{"compound": "monoclinic Rb2CaSn2S4", "space_group": "C2/m, #12", "method": "ML-r²SCAN + SOC", "VB spin splitting [meV]": 0.00}
{"compound": "rhombohedral Sr2SeS", "space_group": "R3m, #160", "method": "ML-r²SCAN + SOC", "VB spin splitting [meV]": 0.00}
{"compound": "monoclinic Ba3Zn6Ge4TeO20", "space_group": "C2/m, #12", "method": "ML-r²SCAN + SOC", "VB spin splitting [meV]": 0.00}
{"compound": "triclinic N20H20Se2", "space_group": "P-1, #2", "method": "ML-r²SCAN + SOC", "VB spin splitting [meV]": 0.00}